Estimated by a model fitted to DFT

wurtzite AlN (space group P63mc), C_N-N_Al complex by ML-predicted HSE06 → binding energy (positive if they attract) (C_N(-1) + N_Al(-3) → C_N–N_Al(-4)) -0.23 eV
InGaZnO4 (space group P2/m), nearest-neighbor pair of an Al_Zn substitution and silver in place of one indium atom, an ordered alloy by estimated HSE06 → binding energy at E_F = the valence band's top -0.19 eV
rutile SnO2, Fe_i interstitial beside Ca replacing a Sn atom by ML-predicted HSE06 → binding energy in the neutral charge state 5.05 eV
wurtzite ZnO (space group P63mc), nearest-neighbour configuration of the Al_Zn substitutional defect and a single Be interstitial by ML-estimated HSE06 → binding energy (positive if they attract) (between neutral defects) -0.94 eV
beta-Si3N4 (space group P63/m), Zr_Si-Li_i complex by ML-HSE06 → fixed-charge binding energy for Zr_Si(0) + Li_i(-1) → Zr_Si–Li_i(-1) 1.81 eV
cubic Y2O3, K-on-Y substitution in the first coordination shell of Si at a site normally held by Y by ML-HSE06 → binding energy (positive if they attract) (K_Y(0) + Si_Y(+2) → K_Y–Si_Y(+2)) 1.2 eV
cubic In2O3, N_O substitution beside Be at an In site by estimated HSE06 → E_B (neutral) 1.45 eV
bixbyite Sc2O3, substitutional Y on the Sc site paired with the N_O substitutional defect at nearest-neighbour distance by ML-HSE06 → pair binding energy (N_O(0) + Y_Sc(0) → N_O–Y_Sc(0)) 0.04 eV
zinc-blende GaAs, Hf in place of one Ga atom next to a Cl atom at an interstitial site by ML-HSE06 → binding energy (Fermi level at the conduction band's bottom) 0.68 eV
hexagonal La2O3, substitutional N on the O site and the C_O substitutional defect side by side by estimated HSE06 → binding energy in the neutral charge state 2.16 eV
silicon, first-neighbour pair formed by Pd substituting for Si and the Cu_i defect by ML-HSE06 → association energy for Pd_Si(0) + Cu_i(+1) → Pd_Si–Cu_i(+1) 0.5 eV
α-quartz SiO2, one O atom in an interstitial position as a nearest neighbour of F occupying one O site by ML-predicted HSE06 → binding energy (positive if they attract) (F_O(+1) + O_i(0) → F_O–O_i(+1)) 0.71 eV
hexagonal GaN, hafnium substituting for gallium next to an extra, interstitial iron atom by surrogate HSE06 → charge-conserving binding energy for Hf_Ga(+1) + Fe_i(+1) → Hf_Ga–Fe_i(+2) -0.37 eV
rhombohedral LaAlO3 (space group R-3c), Ca_Al-Sn_La pair by ML-estimated HSE06 → fixed-charge binding energy (q = +1) 0.69 eV
zinc-blende GaP (space group F-43m), Ge_Ga-Si_Ga pair by ML-predicted HSE06 → binding energy when E_F lies at the valence band's top -0.33 eV
monoclinic ZrO2 (space group P21/c), Ga on the Zr sublattice paired with W substituting for Zr at nearest-neighbour distance by surrogate HSE06 → binding energy (positive if they attract) (between neutral defects) 3.14 eV
SiGe, ordered as zinc blende (the real alloy is random), As_Si-Au_Si pair by ML-estimated HSE06 → binding energy with pair and constituents neutral 1.08 eV
polar orthorhombic HfO2, nearest-neighbor pair of substitutional Cu on the Hf sublattice and Cu substituting for Hf by ML-HSE06 → binding energy of the pair in charge state -4 0.37 eV
HfZrO4 (space group Pc), W at a site normally held by Hf adjacent to the Ge-on-Hf substitution, an ordered alloy by ML-predicted HSE06 → binding energy (positive if they attract) (Fermi level at the conduction band's bottom) -0.81 eV
zinc-blende AlAs (space group F-43m), Cu on Al's site next to interstitial Cr by estimated HSE06 → binding energy (positive if they attract) (between neutral defects) 2.49 eV
wurtzite BeO (space group P63mc), one N atom in an interstitial position adjacent to Cl on the O sublattice by ML-HSE06 → fixed-charge binding energy (q = -2) 3.37 eV
monoclinic Ga2O3, C on the Ga sublattice immediately neighbouring interstitial Li by estimated HSE06 → binding energy of the complex formed via C_Ga(+1) + Li_i(+1) + 2 e⁻ → C_Ga–Li_i(0) 0.92 eV
zinc-blende ZnSe, one Na atom in an interstitial position directly beside the Zn vacancy by estimated HSE06 → binding energy (Fermi level at the conduction band's bottom) 1.33 eV
zinc-blende GaSb (space group F-43m), complex of substitutional Re on the Ga sublattice and a Cr atom at an interstitial site by estimated HSE06 → binding energy of the complex formed via Re_Ga(-1) + Cr_i(0) → Re_Ga–Cr_i(-1) 0.67 eV